BaYO(AsO4) in P-1 by ML-hybrid DFT (HSE06) => predicted band gap 5.00 eV
Cs2SrEuSb2 in P-4m2 by ML-hybrid DFT (HSE06) => predicted band gap 1.77 eV
NbTa2B6 in P6/mmm by ML-hybrid DFT (HSE06) => predicted band gap 0.00 eV
Zn4CaS5 in R3m by ML-G0W0 with spin-orbit coupling => predicted band gap 3.26 eV